Machine-learning estimates, not calculations

## Pnnm CrB4(001) on P-3m1 CaCd2Sb2(0001)
ML-predicted r²SCAN+rVV10 results
remark: this method failed a lab check: work of separation
ideal work of separation (W_sep): 1.6 J m-2

## cobalt disilicide (110) [Fm-3m] on Ir3Si(110) [I4/mcm]
ML-predicted r²SCAN+rVV10 results
ideal work of separation (W_sep): 5 J m-2

## Fd-3m LiGa(110) on Pa-3 SrN2O6(110)
ML-predicted r²SCAN+rVV10 results
remark: this method failed a lab check: work of separation
ideal work of separation (W_sep): 1 J m-2

## platinum diarsenide (110) [Pa-3] on aluminum nitride (11-20) [P63mc]
ML-predicted r²SCAN+rVV10 results
ideal work of separation (W_sep): 1.2 J m-2

## hafnium(0001) [P63/mmc] on thorium monotelluride (111) [Pm-3m]
ML-predicted r²SCAN+rVV10 results
ideal work of separation (W_sep): 2.7 J m-2

## Cu2ZnGeTe4(001) [I-4] on gallium antimonide (100) [F-43m]
ML-predicted r²SCAN+rVV10 results
ideal work of separation (W_sep): 1.5 J m-2

## gold(111)/tantalum pentoxide (100) (B-type pentoxide structure) interface
ML-predicted r²SCAN+rVV10 results
remark: this method failed a lab check: a work of adhesion's change between two substrates
separation work: 0.6 J m-2

## zirconium(0001)/gallium oxide (100) (β-gallia structure) interface
ML-predicted r²SCAN+rVV10 results
remark: this method failed a lab check: a work of adhesion's change between two substrates
separation work: 2.2 J m-2

## Cu(001) on ZnWO4(010) (wolframite structure)
ML-predicted r²SCAN+rVV10 results
remark: this method failed a lab check: a work of adhesion's change between two substrates
separation work: 0.9 J m-2

## praseodymium(0001) [P63/mmc] on SrCu2O2(100) [I41/amd]
ML-predicted r²SCAN+rVV10 results
remark: this method failed a lab check: work of separation
ideal work of separation (W_sep): 1.7 J m-2

## beryllium oxide (11-20) [P63mc] on cesium auride (110) [Pm-3m]
ML-predicted r²SCAN+rVV10 results
ideal work of separation (W_sep): 0.4 J m-2

## ruthenium diantimonide (110) [Pnnm] on sodium bromide (100) [Fm-3m]
ML-predicted r²SCAN+rVV10 results
ideal work of separation (W_sep): 0.3 J m-2

## Pbam Y4C5(110) on P63mc CuI(11-20)
ML-predicted r²SCAN+rVV10 results
remark: this method failed a lab check: work of separation
ideal work of separation (W_sep): 1 J m-2

## erbium(0001) [P63/mmc] on gallium(001) [Cmce]
ML-predicted r²SCAN+rVV10 results
ideal work of separation (W_sep): 2.8 J m-2

## dimolybdenum boride (001) [I4/mcm] on Sr3SnO(100) [Pm-3m]
ML-predicted r²SCAN+rVV10 results
ideal work of separation (W_sep): 2.1 J m-2

## Cr5B3(001) [I4/mcm] on LaCd(100) [Pm-3m]
ML-predicted r²SCAN+rVV10 results
ideal work of separation (W_sep): 3.6 J m-2

## divanadium carbide (010) [Pbcn] on NbGa3(101) [I4/mmm]
ML-predicted r²SCAN+rVV10 results
ideal work of separation (W_sep): 3.8 J m-2

## Im-3m Nb(100) on Fm-3m RbI(100)
ML-predicted r²SCAN+rVV10 results
remark: this method failed a lab check: work of separation
ideal work of separation (W_sep): 0.5 J m-2

## R-3m Y2C(0001) on R-3m KYS2(10-11)
ML-predicted r²SCAN+rVV10 results
remark: this method failed a lab check: work of separation
ideal work of separation (W_sep): 0.9 J m-2

## beryllium(0001)/cobalt monosilicide (001) (FeSi structure) interface
ML-predicted r²SCAN+rVV10 results
remark: this method has passed no lab check, and failed one on pairs that react
separation work: 3.1 J m-2

## MgPd(100) [Pm-3m] on hafnium monosilicide (001) [Pnma]
ML-predicted r²SCAN+rVV10 results
ideal work of separation (W_sep): 3.4 J m-2

## barium oxide (100) [Fm-3m] on potassium telluride (110) [Fm-3m]
ML-predicted r²SCAN+rVV10 results
ideal work of separation (W_sep): 0.3 J m-2

## Ti3AlN(111) [Pm-3m] on strontium zinc oxide (001) [Pnma]
ML-predicted r²SCAN+rVV10 results
remark: this method failed a lab check: work of separation
ideal work of separation (W_sep): 3.3 J m-2

## Im-3m Fe(110) on Pnnm Bi2O2S(021)
ML-predicted r²SCAN+rVV10 results
remark: this method failed a lab check: work of separation
ideal work of separation (W_sep): 1.7 J m-2

## lanthanum monotelluride (100) [Fm-3m] on TmTl(100) [Pm-3m]
ML-predicted r²SCAN+rVV10 results
ideal work of separation (W_sep): 1.4 J m-2

## Cd(0001) on IrO2(100) (rutile structure)
ML-predicted r²SCAN+rVV10 results
remark: this method has passed no lab check, and failed one on pairs that react
separation work: 1.8 J m-2

## Co2MnSi(110) [Fm-3m] on barium titanate (11-20) [R3m]
ML-predicted r²SCAN+rVV10 results
remark: this method failed a lab check: work of separation
ideal work of separation (W_sep): 1.4 J m-2

## lanthanum monosulfide (100) [Fm-3m] on magnesium aluminate (100) [Fd-3m]
ML-predicted r²SCAN+rVV10 results
remark: this method failed a lab check: work of separation
ideal work of separation (W_sep): 2 J m-2

## ZrW2(100) [Fd-3m] on zirconium dodecaboride (100) [Fm-3m]
ML-predicted r²SCAN+rVV10 results
ideal work of separation (W_sep): 6.1 J m-2

## Pm-3m VIr3(111) on Fd-3m Ti2C(111)
ML-predicted r²SCAN+rVV10 results
ideal work of separation (W_sep): 5.9 J m-2

## CuAu(101) on PbWO4(101) (scheelite structure)
ML-predicted r²SCAN+rVV10 results
remark: this method failed a lab check: a work of adhesion's change between two substrates
separation work: 0.6 J m-2

## Fd-3m YRh2(100) on I-4 Cu2ZnSnS4(100)
ML-predicted r²SCAN+rVV10 results
remark: this method failed a lab check: work of separation
ideal work of separation (W_sep): 3 J m-2